Estimated by a model fitted to DFT

{"compound": "antifluorite Rh2P(110) on rhombohedral CuAlO2(01-12)", "method": "estimated r2SCAN+rVV10", "remark": "this method failed a lab check: work of separation", "work of separation (WoS) [J/m^2]": 1.1}
{"compound": "P-3m1 Ta2C(0001) on Pmn21 Cu2MgSiSe4(110)", "method": "estimated r2SCAN+rVV10", "remark": "this method failed a lab check: work of separation", "work of separation (WoS) [J/m^2]": 2.3}
{"compound": "orthorhombic HfTe5(010) on cubic CoAl(110)", "method": "estimated r2SCAN+rVV10", "work of separation (WoS) [J/m^2]": 1.1}
{"compound": "Fm-3m BaO(100) on F-43m ScPdSb(100)", "method": "estimated r2SCAN+rVV10", "work of separation (WoS) [J/m^2]": 0.9}